Values estimated by a neural network for real and hypothetical materials (not calculations)

[ML-r2SCAN+rVV10] Cu (001) in contact with Y2Si2O7 (110) (remark: this method failed a lab check): work of separation (WoS) = 0.96 J/m2
[ML-r2SCAN+rVV10] V(110) on N-ended Ta2N(0001) (ε-Fe2N structure) (remark: this method failed a lab check): work of separation (WoS) = 5.45 J/m2
[ML-r2SCAN+rVV10] Os (0001) in contact with S-terminated Ti2SC (0001) (remark: this method failed a lab check): work of separation (WoS) = 2.41 J/m2
[ML-r2SCAN+rVV10] Al3Sc (111) in contact with rutile-structured TiO2 (101) (remark: this method failed a lab check): work of separation (WoS) = 1.65 J/m2